However they are worded, all statements below give machine-learned estimates of the named method's results, not calculations or measurements. Some random noise has been added.

If ML-predicted DFT-r2SCAN is used for one S atom in an interstitial position at the buried interface of Ni₂Si (Co2Si type)-covered Ge(111) (remark: an idealized interface), the resulting bulk-to-interface segregation energy is -2.1 eV.
Here the segregation energy for an extra B atom between lattice sites sitting between the YGe (CrB type) film and the Si(111) surface (remark: an idealized interface) is given by ML-predicted DFT-r2SCAN as -3.3 eV.
For an interstitial Nb atom at an interface site in the Tb₂O₃/Si(001) stack (remark: an idealized interface; a learned potential made the glass), the interface segregation energy (lowest-energy interface site minus semiconductor bulk site) expected from ML-predicted DFT-r2SCAN is -5.1 eV.
The best-site segregation energy that ML-predicted DFT-r2SCAN assigns to the S-on-Si substitution at the plane of contact between Au (fcc) and SiGe(110) (remark: an idealized interface) is about -2.4 eV.
In the ML-predicted DFT-r2SCAN description of an extra W atom between lattice sites at the plane of contact between Zr₅Ge₃ and Si(001) (remark: an idealized interface), the interface segregation energy is -3.03 eV.
With the ML-predicted DFT-r2SCAN functional, the segregation energy (final minus initial energy as the dopant leaves the semiconductor interior for the best interface site) for the Pb/SiGe(001) interface with one Mn atom in an interstitial position (remark: an idealized interface) works out to -1.3 eV.
The predicted segregation energy per dopant atom for the H interstitial at the plane of contact between Sc₅Sn₃ and Si(001) (remark: an idealized interface), using ML-predicted DFT-r2SCAN, is -1.7 eV.
For the dopant segregation energy of an extra Cr atom between lattice sites placed at the VRh-on-Si(001) interface (remark: an idealized interface), ML-predicted DFT-r2SCAN yields -1.4 eV.
Evaluating the best-site segregation energy (interface minus semiconductor interior) for the Ga/Si(001) interface with the Te_Si substitutional defect (remark: an idealized interface) with ML-predicted DFT-r2SCAN gives -2.15 eV.
The best-site segregation energy that ML-predicted DFT-r2SCAN assigns to a single Ti interstitial where BaGe₆ meets Si(110) (remark: an idealized interface) is about -0.69 eV.
